# A fitted model's guesses for known or invented materials (not calculations)

ML-r²SCAN gives Zr2Sn3CSe8 in Fm-3m a B/G of 2.39.